{"formula": "Imm2 Cu2SnTe3(010) on Fm-3m LaSb(100), fit 2", "xc": "ML-r²SCAN+rVV10", "remark": "this method failed a lab check", "work of separation [J/m2]": 0.65}